Properties predicted by machine learning for materials that may not exist (not calculations)

amorphous SiO2/HfO2 stack with an oxide layer whose cations are 50% barium and 50% tungsten at a combined areal density of 10.9×10¹⁴ cm⁻²
functional: ML-r²SCAN
remark: a learned potential made the glass; this method failed a lab check; the HfO2 is largely crystalline
threshold shift: -0.815 V

orthorhombic LaPS (space group Pnma, orthorhombic), F on the S site (F_S), under the most favorable growth conditions for the defect
functional: ML-r2SCAN with HSE06 band edges
remark: further charges may be stable
formation energy with Fermi level in mid gap: 0.42 eV

tetragonal Ni2Rh2Pt (space group I4/mmm, tetragonal), (103)-oriented surface
functional: ML-r²SCAN
surface energy: 2.19 J/m²

triclinic Ca3CuB4Rh16 (space group P-1, triclinic)
functional: ML-r²SCAN
plasma frequency: 3.15 eV

PSe2 (space group Cmm2)
functional: ML-r2SCAN+rVV10
predicted band gap: 1.40 eV

amorphous Si49Mo28Ge23 oxide
functional: ML-r2SCAN+rVV10
remark: a learned potential made the glass
formation energy: -2.48 eV/atom

monoclinic Ag2Rh2GaTe5 (space group P2_1, monoclinic), (20-1)-oriented surface
functional: ML-r²SCAN
surface energy: 0.46 J/m²

orthorhombic SrRu2SiGe (space group Pna2_1, orthorhombic)
functional: ML-r²SCAN
predicted band gap: 0.00 eV

trigonal Al5Nb3O12 (space group P-3c1, trigonal), H at an interstitial site (H_i)
functional: ML-r2SCAN with HSE06 band edges
remark: further charges may be stable
transition level above valence band (+1/0): 1.39 eV

Hg0.6875Zn0.3125Se0.125Te0.875/Hg0.25Zn0.25Cd0.5Te interface on a (001) CdTe substrate
functional: ML-HSE06 with spin–orbit coupling
remark: this method failed a lab check
hole barrier from the first layer into the second: 0.20 eV

Si0.4375Ge0.5625/Al0.625Ga0.375As0.6875P0.3125 on Ge0.9Sn0.1(001)
functional: ML-HSE06 with spin–orbit coupling
remark: this method failed a lab check
electron barrier from the first layer into the second: 0.34 eV

Si1−xGex (x = 0.625)/Si1−xGex (x = 0.65625) interface on a (110) Si substrate
functional: ML-HSE06 with spin–orbit coupling
remark: this method failed a lab check
hole barrier from the first layer into the second: -0.03 eV

monoclinic SrLaAlTe4 (space group P2_1/m, monoclinic)
functional: ML-HSE06
predicted band gap: 1.18 eV

RuAl(110) on C-ended W2C(110) (ζ-Fe2N structure)
functional: ML-r2SCAN+rVV10
remark: this method failed a lab check
work of separation: 3.69 J/m²

ZrSiSe–GaSe monolayer interface
functional: ML-r2SCAN+rVV10
unrelaxed work of separation: 0.26 J/m²

CdTe(001) covered by ScAg
functional: ML-r²SCAN
interface energy: -0.52 J/m²